Surrogate-model predictions for known or invented materials (not first-principles results)

[ML-r2SCAN+U] ZnMnTi(PO4)3 [Cc], neutral titanium vacancy, at the Ti-rich extreme: formation enthalpy = 14.2 eV
[an ML model of the study of adsorption in HSE06+D4 (starting from r2SCAN's structures)] NbTe3 [Cmcm], (010) surface: oxygen adsorption energy E_ads at the HSE06-D4 level = 1.7 eV